* Ni3Pt2Cu (space group C2/m): ML-r2SCAN predicted band-gap energy 0.00 eV
* SrY12Zr6Ni8 (space group Im-3, No. 204), (301) slab: ML-r2SCAN WF 3.09 eV